Ca3Te2(010) surface [#63] by ML-r2SCAN -> adsorption energy of H by r2SCAN -0.95 eV
dicalcium ferrite (Ca2Fe2O5) [#46], (010) surface plane by ML-r2SCAN+rVV10 -> surface energy 1.41 J/m2
Zn3Sn2O7 [#36], T = 300 K by ML-r2SCAN -> isotopically pure lattice thermal conductivity 5.9 W/(m K)
YNi2Si5 [#71] by ML-r2SCAN, quasi-harmonic to first order -> mean linear thermal expansion at 300 K by r2SCAN 10.6 10⁻⁶/K
Zn4FeNbO8(100) surface [#14] by ML-r2SCAN -> ionization energy 5.65 eV
RbBr(100)/Sm2O2Te(102) heterojunction, fit 2 by ML-r2SCAN+rVV10 with HSE06 band edges (remark: 4f levels left out) -> valence offset (film less substrate) -3.37 eV
interface between ZrRu2 and AlGaN2(000-1) by ML-r2SCAN -> interface energy 0.49 J/m²
glassy Al0.51Ta0.36Hf0.13O1.925 by ML-r2SCAN+rVV10 (remark: a learned potential made the glass) -> formation energy -3.20 eV/atom
RbAgPTe3 [#12] by ML-HSE06 -> estimated band gap 1.05 eV
Mg2Si2As3P [#5] by ML-HSEsol -> electronic permittivity 8.3
SrZn2Al3(100) surface [#63] by an ML model of the study of adsorption in HSE06 (starting from r2SCAN's structures) -> adsorption energy of H by HSE06 -0.29 eV
CsYSc2Tl2Te6(1-10) surface [#2] by ML-r2SCAN+rVV10 -> surface energy 0.37 J/m2
CaW5Al7 [#44] by ML-r2SCAN -> bulk modulus 163 GPa
ZnWSiN4 [#164] by ML-r2SCAN -> electronic permittivity by r2SCAN 6.21
copper cadmium germanium selenide (Cu2CdGeSe4) [#121], nitrogen at the selenium position by ML-r2SCAN with HSE06 band edges (remark: further charges may be stable) -> transition level above valence band (0/-1) 0.05 eV
β-Al0.25In0.5Ga1.25O3/β-Al0.75In0.5Ga0.75O3 on β-Al1.5In0.5O3(010) by an ML model of a dielectric-dependent hybrid + spin-orbit coupling (remark: this method failed a lab check) -> electron barrier from the first layer into the second 0.27 eV
InW–amorphous Al2O3 interface, with 2 interfacial O atoms per nm² by ML-r2SCAN (remark: a learned potential made the glass) -> unrelaxed work of separation 1.27 J/m²
Y4As3Te [#47], diffusion of interstitial tellurium, path: the easiest by ML-r2SCAN on a learned potential's paths -> migration barrier 0.61 eV
melt-quenched amorphous Nb55Zr45 by ML-r2SCAN (remark: a learned potential made the glass; the modulus is about 15% above a fully relaxed glass's) -> Young's modulus 75 GPa
RaBi2O6(010) surface [#70], from the bulk band edges by ML-HSE06 -> ionization energy 7.72 eV
KRb3Ag4Hg4S8 [#67] by ML-HSE06 -> estimated band gap 2.37 eV
Pd alloyed with In (T = 900 K) by ML-r2SCAN -> free energy of segregation to grain boundaries -0.09 eV
Cu3Fe2VO9(100) surface [#12], from the bulk band edges by ML-HSE06 -> ionization energy 7.01 eV
C4H8N2S6U [#15] by ML-r2SCAN+rVV10 -> mean electron effective mass 29 m_e
CsEuZnTe3 [Cmcm] by ML-HSE06 -> estimated band gap 0.00 eV
P63/mmc InGaO3(0001) on P-3m1 La2O3(01-11) by ML-r2SCAN+rVV10 with HSE06 band edges -> valence offset (film less substrate) -1.42 eV
glassy H13K83N4 (2.446 g/cc) by ML-r2SCAN+rVV10 (remark: a learned potential made the glass) -> formation energy -0.17 eV/atom
PbY2O2 [#139] by ML-r2SCAN+rVV10 -> bulk modulus 72 GPa
glassy Al0.69Ti0.23Ga0.08O1.615 by ML-r2SCAN (remark: a learned potential made the glass) -> static dielectric constant 12.2
Nb3Pt on 4H-SiC(000-1) by ML-r2SCAN with HSE06 band edges (remark: this method failed a lab check) -> electron barrier 1.12 eV
KYO2 [#166] by ML-r2SCAN (remark: without LO-TO splitting) -> highest zone-center phonon frequency 484 cm-1
YZn3 [Cmcm], (111) surface by ML-r2SCAN -> surface energy 1.27 J/m2